crystal; symmetry; system; functional; remark; result
Br9 Cd1 Cs3 Sn2; P-3c1; interstitial H; an ML model of the study of a defect (r²SCAN+rVV10, against HSE06's band edges); further charges may be stable; defect's formation energy in mid-gap, under the growth that favours it 1.48 eV
Al2 Mg1 Ni1 Sn2; Cmcm; -; ML-DFT-r2SCAN; -; plasma frequency 5.11 eV
Bi3Te4 (2L); -; -; ML-r²SCAN+rVV10; this method failed a lab check; work of separation 0.332 J/m²
O8 Ra6 Sn1; Fm-3m; antisite Ra on the Sn sublattice, at the defect's most favorable μ limit; ML-r²SCAN with HSE06 band edges; further charges may be stable; formation energy with Fermi level in mid gap 2.25 eV
In3AsSe3; Cm; P on Se's site; ML-r²SCAN+rVV10 with HSE06 band edges; further charges may be stable; transition level above valence band (+1/0) 0.25 eV
thallium(I) metavanadate (TlVO3); Pc; Ga substituting for O; ML-DD-RSH-CAM; further charges may be stable; transition level above valence band (0/-1) 3.10 eV
monolayer ZrS3 on Sc(0001); -; -; ML-r²SCAN+rVV10 with HSE06 band edges; this method failed a lab check; electron barrier -0.07 eV
titania (TiO2); Pbca; migration of the O vacancy, ion charge: -2, path: the easiest; ML-HSE06 on a learned potential's paths; -; migration barrier 1.02 eV
RuSb deposited on InP (110); -; -; ML-r²SCAN with HSE06 band edges; this method failed a lab check; electron barrier 0.35 eV
calcium magnesium silicide (CaMgSi); Pnma; Al substituting for Mg, at the defect's most favorable μ limit; ML-r²SCAN with HSE06 band edges; further charges may be stable; formation energy with Fermi level in mid gap 0.18 eV
LaPt2 deposited on H-terminated diamond (110); -; -; ML-r²SCAN with HSE06 band edges; this method failed a lab check; electron barrier 4.14 eV
a-Hf0.6Sc0.4O1.8 deposited on GaN; -; -; ML-r²SCAN with hybrid band edges; "a learned potential made the glass; this method failed a lab check"; electron barrier 1.82 eV
Nb11GaGe7MoC; P-3m1; -; ML-DFT-r2SCAN; -; shear modulus 101 GPa
tetragonal Bi2O2Se (101)/cubic InP (110) heterojunction; -; -; ML-r²SCAN+rVV10 with HSE06 band edges; -; valence offset (film less substrate) -0.27 eV
Li in Pd at 700 K; -; -; ML-DFT-r2SCAN; -; free energy of segregation to grain boundaries -0.01 eV
P1 S2 Sc4 Si1; I4/mmm; -; ML-DFT-r2SCAN; -; shear modulus 68 GPa
a-Co0.53Y0.25Fe0.22; -; -; ML-DFT-r2SCAN; "a learned potential made the glass; the modulus is about 15% above a fully relaxed glass's"; Young's modulus 87 GPa
bcc W (111) on top of antifluorite K2Te (111); -; -; ML-r²SCAN+rVV10; this method failed a lab check; work of separation 0.98 J/m²
In0.6875Ga0.3125As/InAs on In0.75Ga0.25Sb(001); -; -; ML-HSE06 + SOC; this method failed a lab check; electron barrier from the first layer into the second 0.05 eV
hexagonal Hf (10-10)/TiO2 (100) (P4_2/mnm) contact; -; -; ML-r²SCAN+rVV10 with HSE06 band edges; this method failed a lab check; electron barrier 0.39 eV
Bi3 Rb2 S11 Tc3; C2/c; -; ML-DFT-HSE06; -; electronic permittivity 8.2
Ag2 Cd3 Cu4 Mn3 O14; Pmn2_1; -; ML-DFT-HSE06; -; estimated band gap 1.81 eV
Fe1 Ge7 N15 W7; P6_3/mmc; (0001) face; ML-DFT-r2SCAN; -; work function 4.72 eV
a-SiO2 with an AuTc metal gate; -; -; ML-DFT-r2SCAN; a learned potential made the glass; unrelaxed work of separation 0.10 J/m²